{"compound": "Sr3Ir2Ge4O14", "space_group": "C2", "method": "ML-r2SCAN+U shifted to the HSE06 gap", "direct absorption onset at α = 1 μm⁻¹ [eV]": 3.46}
{"compound": "selenium oxybromide (SeOBr2)", "space_group": "P21/c", "method": "ML-r2SCAN+rVV10 shifted to the HSE06 gap", "direct absorption onset at α = 1 μm⁻¹ [eV]": 3.52}
{"compound": "lanthanum diselenide (LaSe2)", "space_group": "P21/c", "method": "ML-r2SCAN shifted to the HSE06 gap", "direct absorption onset at α = 1 μm⁻¹ [eV]": 1.83}
{"compound": "LaTeO4F", "space_group": "C2/m", "method": "ML-r2SCAN shifted to the HSE06 gap", "direct absorption onset at α = 1 μm⁻¹ [eV]": 5.14}
{"compound": "AuYP2S6", "space_group": "C2/c", "method": "ML-r2SCAN+rVV10 shifted to the HSE06 gap", "direct absorption onset at α = 1 μm⁻¹ [eV]": 3.10}
{"compound": "NaSr2MnCl8", "space_group": "C2/c", "method": "ML-r2SCAN+U+rVV10 shifted to the HSE06 gap", "direct absorption onset at α = 1 μm⁻¹ [eV]": 2.30}
{"compound": "PdN2Te", "space_group": "P-1", "method": "ML-r2SCAN+rVV10 shifted to the HSE06 gap", "direct absorption onset at α = 1 μm⁻¹ [eV]": 1.88}
{"compound": "Li10VMoP4O18", "space_group": "P21/c", "method": "ML-r2SCAN+U shifted to the HSE06 gap", "direct absorption onset at α = 1 μm⁻¹ [eV]": 4.06}
{"compound": "CuMg3(NO3)4", "space_group": "C2", "method": "ML-r2SCAN shifted to the HSE06 gap", "direct absorption onset at α = 1 μm⁻¹ [eV]": 2.93}
{"compound": "BeZn4Sn3Pt6O21", "space_group": "R3m", "method": "ML-r2SCAN+U shifted to the HSE06 gap", "direct absorption onset at α = 1 μm⁻¹ [eV]": 2.10}
{"compound": "BaNd2ZnS5", "space_group": "I4/mcm", "method": "ML-r2SCAN shifted to the HSE06 gap", "direct absorption onset at α = 1 μm⁻¹ [eV]": 2.84}
{"compound": "Rb2Mn3Te4", "space_group": "Ibam", "method": "ML-r2SCAN+rVV10 shifted to the HSE06 gap", "direct absorption onset at α = 1 μm⁻¹ [eV]": 2.94}